Machine-learning estimates, not calculations

ML-predicted HSE06 predicts that substitutional W on the Hf site in the first coordination shell of substitutional W on the Hf site in HfO2 (space group Pca21) has an energy lowering upon pairing, W_Hf(+2) + W_Hf(+2) → W_Hf–W_Hf(+4) of -0.26 eV.
surrogate HSE06 gives a nearest-neighbor pair of Zn substituting for Al and Fe substituting for Al in α-Al2O3 (space group R-3c) a binding energy for E_F pinned at the conduction band's bottom of -0.78 eV.